I-4 Cu2ZnSnSe4(100) on P-4m2 HgCdTe2(112) [zincblende (110)]; ML-r²SCAN+rVV10 with HSE06 band edges; VBO (film − the substrate) -0.04 eV
calcium hydride iodide (001) (P4/nmm) on a lead zirconate (001) (Pbam) substrate; ML-r²SCAN+rVV10 with HSE06 band edges; VBO (film − the substrate) -1.16 eV
potassium chloride (100) (Fm-3m) on a copper gallium sulfide (101) (I-42d) substrate; ML-r²SCAN+rVV10 with HSE06 band edges; VBO (film − the substrate) -2.47 eV
lanthanum nitride (100) (Fm-3m) on a silicon(111) (Fd-3m) substrate, fit 3; ML-r²SCAN+rVV10 with HSE06 band edges; VBO (film − the substrate) -0.30 eV
MgO2H2(0001) (P-3m1) on a germanium telluride (110) (Fm-3m) substrate; ML-r²SCAN+rVV10 with HSE06 band edges; VBO (film − the substrate) -1.13 eV
gold(III) oxide (110) (Fdd2) on a silicon(100) (Fd-3m) substrate; ML-r²SCAN+rVV10 with HSE06 band edges; VBO (film − the substrate) -1.10 eV
calcium fluoride (111) (Fm-3m) on a zinc sulfide (111)B (F-43m) substrate, fit 2; ML-r²SCAN+rVV10 with HSE06 band edges; VBO (film − the substrate) -3.90 eV
silicon(110) (Fd-3m) on a tellurium(10-10) (P3_121) substrate; ML-r²SCAN+rVV10 with HSE06 band edges; VBO (film − the substrate) -0.63 eV
AlInAs2(001) (P-4m2) [zincblende (100)] on a K2HgO2(110) (I4/mmm) substrate; ML-r²SCAN+rVV10 with HSE06 band edges; VBO (film − the substrate) 2.32 eV
Zr3GeO8(001) (I-42m) on a boron nitride (110) (F-43m) substrate; ML-r²SCAN+rVV10 with HSE06 band edges; VBO (film − the substrate) -1.79 eV
Ca3SiO(100) (Pnma) on a Ba2ZnO3(010) (C2/c) substrate; ML-r²SCAN+rVV10 with HSE06 band edges; VBO (film − the substrate) 3.59 eV
cadmium sulfide (11-20) (P6_3mc) on a molybdenum diselenide (0001) (P6_3/mmc) substrate; ML-r²SCAN+rVV10 with HSE06 band edges; VBO (film − the substrate) -1.08 eV
cadmium sulfide (110) (F-43m) on a magnesium iodide (0001) (P-3m1) substrate; ML-r²SCAN+rVV10 with HSE06 band edges; VBO (film − the substrate) 0.32 eV
gallium fluoride (10-14) (R-3c) on a copper aluminum disulfide (101) (I-42d) substrate; ML-r²SCAN+rVV10 with HSE06 band edges; VBO (film − the substrate) -5.74 eV
lanthanum hafnate (110) (Fd-3m) on a calcium fluoride (111) (Fm-3m) substrate; ML-r²SCAN+rVV10 with HSE06 band edges; VBO (film − the substrate) 2.84 eV
aluminum arsenide (110) (F-43m) on an indium phosphide (110) (F-43m) substrate, fit 2; ML-r²SCAN+rVV10 with HSE06 band edges; VBO (film − the substrate) -0.10 eV
zinc monoarsenide (010) (Pbca) on a molybdenum ditelluride (0001) (P6_3/mmc) substrate; ML-r²SCAN+rVV10 with HSE06 band edges; VBO (film − the substrate) 0.34 eV
iron diphosphide (010) (Pnnm) on a CZTS(100) (I-4) substrate; ML-r²SCAN+rVV10 with HSE06 band edges; VBO (film − the substrate) -0.46 eV
boron nitride (111)A (F-43m) on a zinc metasilicate (100) (C2/c) substrate, fit 2; ML-r²SCAN+rVV10 with HSE06 band edges; VBO (film − the substrate) 2.73 eV
iridium triphosphide (100) (Im-3) on a NdSF(001) (P4/nmm) substrate; ML-r²SCAN+rVV10 with HSE06 band edges (remark: 4f levels left out); VBO (film − the substrate) 2.49 eV
InGaAs2(100) (P-4m2) [zincblende (110)] on a Li2AgSb(110) (F-43m) substrate; ML-r²SCAN+rVV10 with HSE06 band edges; VBO (film − the substrate) -0.99 eV
barium bromide (001) (Pnma) on a silver copper sulfide (001) (Cmcm) substrate; ML-r²SCAN+rVV10 with HSE06 band edges; VBO (film − the substrate) -2.19 eV
silicon diselenide (010) (Ibam) on a copper gallium sulfide (101) (I-42d) substrate, fit 2; ML-r²SCAN+rVV10 with HSE06 band edges; VBO (film − the substrate) -0.97 eV
CaCd2P2(10-11) (P-3m1) on a barium titanate (110) (P4mm) substrate; ML-r²SCAN+rVV10 with HSE06 band edges; VBO (film − the substrate) 3.13 eV